# Neural-network predictions for possibly hypothetical materials (not simulated directly)

With ML-r2SCAN, we obtain for the Ag host with H solute at T = 750 K a ΔG$_{seg}$ at grain boundaries of 0.01 eV.
With ML-r2SCAN+rVV10, we obtain for P63/mmc C(0001) on F-43m ScPtSb(110), fit 2 (remark: this method failed a lab check) a work per unit area to separate the interface into two free surfaces of 0.38 J/m².
Calculations on Cu on Cd's site in CdBeTe2 (space group I-42d) with ML-DD-RSH-CAM (remark: further charges may be stable) yield a (0/-) level relative to the valence band maximum of 0.57 eV.
With ML-r2SCAN, we obtain for SnPS3 (space group P42/mnm) a static dielectric constant κ of 38.2.
Calculations on tetragonal KLi$_3$SiO$_4$ (space group I4/m) with ML-r2SCAN yield an enthalpy of formation of -2.51 eV atom⁻¹.
Calculations on Fm-3m Mg$_2$Si(111) on a F-43m AlAs(110) substrate with ML-r2SCAN+rVV10 with HSE06 band edges yield an E$_v$(Mg$_2$Si) - E$_v$(AlAs) of 0.76 eV.
Calculations on the (010) surface of ZrGa4Ca2 (space group Pnma) with ML-r2SCAN yield a specific surface energy of 1.00 J/m².
Calculations on I4/mcm Co$_2$B(101) covered by P6$_3$mc MoN(10-11) with ML-r2SCAN+rVV10 (remark: this method failed a lab check) yield a work per unit area to separate the interface into two free surfaces of 4.19 J/m².
With ML-r2SCAN, we obtain for orthorhombic Sr$_2$InAlS$_5$ (space group Cmc2$_1$) a hole effective mass of 1.95 m_0.
With ML-r2SCAN, we obtain for Vac$_\text{Te}^{0}$ in orthorhombic PtInTe (space group Pbca) (Te-rich growth conditions) an E$_f$ of 2.88 eV.
Calculations on trigonal Ca$_2$Sm$_4$Th$_2$SnS$_{14}$ (space group P-3m1) with ML-r2SCAN yield an ion-clamped dielectric constant of 6.25.
With ML-r2SCAN, we obtain for the (110) surface of Dy3Ru2Ge3 (space group Cmcm) a specific surface energy of 1.37 J/m².
With ML-r2SCAN, we obtain for Y5RhAu9 (space group I4) an electron-phonon resistivity at 300 K of 18.6 uOhm cm.
With ML-r2SCAN+rVV10, we obtain for Cmc2$_1$ Zn$_2$PN$_3$(100) covered by Fm-3m Au(100), lattice match 2 (remark: this method failed a lab check) a work per unit area to separate the interface into two free surfaces of 1.29 J/m².
With ML-HSE06, we obtain for O$_\text{Ba}$ in orthorhombic Ba$_4$Te$_3$O (space group Pmn2$_1$) (remark: further charges may be stable) a (+/0) level relative to the valence band maximum of 0.55 eV.
With ML-HSE06, we obtain for the (0001) surface of rhombohedral CsLaPo$_2$ (space group R-3m) (from the bulk band edges) an ionisation energy of 2.13 eV.